Estimates from a network trained on simulations (not calculations).

Calculations on RbCl(100) on BaSnO3(110), fit 4 with ML-r2SCAN+rVV10 yield an interfacial dipole energy of -1.20 eV.
Calculations on I4/mmm La2O2Te(101) on Pnma MoO3(100) with ML-r2SCAN+rVV10 yield an interfacial dipole energy of -3.57 eV.